Estimates, from a fitted model

Columns: ML-estimated Young modulus [GPa]; ML-estimated highest phonon frequency [cm⁻¹]; ML-estimated volume per atom [Å³ per atom]; ML-estimated Debye temperature θ_D [K]
Ti0.8Pt0.2C, 347, 768, 10.39, 652
HfN5NbScTaZr, 416, 663, 11.22, 556
MgGa<sub>12</sub>, 69, 252, 18.68, 265
Zr<sub>0.9</sub>Nb<sub>0.1</sub>C<sub>0.82</sub>, 369, 618, 13.68, 632
Ta<sub>0.216</sub>Mg<sub>0.324</sub>Fe<sub>0.3</sub>Al<sub>0.16</sub>, 162, 398, 15.96, 364
Al(CeB)<sub>2</sub>, 142, 673, 17.89, 361
Y<sub>4</sub>Cd<sub>2</sub>SiGe<sub>5</sub>, 120, 304, 21.0, 315
Cu<sub>0.27</sub>Ni<sub>0.73</sub> (Fm-3m), 192, 299, 11.06, 428
SrMg<sub>3</sub>Si<sub>2</sub>, 99, 295, 22.9, 463
Kr<sub>0.25</sub>V<sub>0.75</sub>, 177, 333, 14.81, 390
Tb<sub>2</sub>Fe<sub>2</sub>Si<sub>2</sub>C, 188, 565, 15.75, 400
Lu2Ni, 65, 188, 22.1, 190
Mn<sub>6</sub>RuSiC<sub>4</sub>, 268, 723, 10.35, 533
Co<sub>2</sub>Fe<sub>0.8</sub>Rh<sub>0.2</sub>Si, 224, 356, 11.28, 466
Cr<sub>2</sub>Si, 302, 454, 12.05, 678
Rh<sub>0.54</sub>Ta<sub>0.342</sub>S<sub>0.038</sub>Mo<sub>0.08</sub>C, 272, 968, 10.98, 419
C<sub>19</sub>H<sub>26</sub>NO, 11.4, 3296, 8.72, 287
BaTb, 24.8, 93.6, 44.9, 129
HPt<sub>2</sub>, 143, 623, 11.07, 244
Zr<sub>0.68</sub>B<sub>2</sub>Ti<sub>0.32</sub>, 535, 828, 9.67, 982
Ti<sub>1.0149</sub>Al<sub>1.9551</sub>Ge<sub>0.0297</sub>Si<sub>0.0003</sub>, 197, 368, 15.97, 609
Ba<sub>8</sub>Cu<sub>4.34</sub>Ge<sub>41.66</sub>, 74, 255, 23.1, 254
InH<sub>6</sub>F<sub>3</sub>O<sub>3</sub>, 38.3, 3024, 9.32, 338
Co<sub>20</sub>As<sub>3</sub>Cd<sub>6</sub> (Fm-3m), 149, 297, 13.08, 309